At the ML-r²SCAN+rVV10 level, orthorhombic aluminum tetraoxycarbide (010)/cubic magnesium ditelluride (100) (remark: this method failed a lab check) shows a work of separation per unit area of 0.9 J m⁻².
At the ML-r²SCAN+rVV10 level, zircon-type zirconium silicate (110)/orthorhombic zinc orthostannate (010) [spinel (110)] (remark: this method failed a lab check) shows a work of separation per unit area of 1.4 J m⁻².